Estimates for ideal, clean interfaces

## P63/mmc Hf(0001) on Pnma Na2S5(110)
ML-predicted r2SCAN+rVV10 results
remark: this method failed a lab check: work of separation
W_sep: 3.87 J/m²

## hexagonal Ti₅Si₃(101̄1)/tetragonal ZnF₂(110) interface
ML-predicted r2SCAN+rVV10 results
remark: this method failed a lab check: work of separation
W_sep: 2.44 J/m²

## AuCu3-type TmIn₃(111)/hexagonal V₂AlC(101̄0) interface
ML-predicted r2SCAN+rVV10 results
W_sep: 1.86 J/m²

## hexagonal Ti₂InN(0001)/bcc K(111) interface
ML-predicted r2SCAN+rVV10 results
W_sep: 1.08 J/m²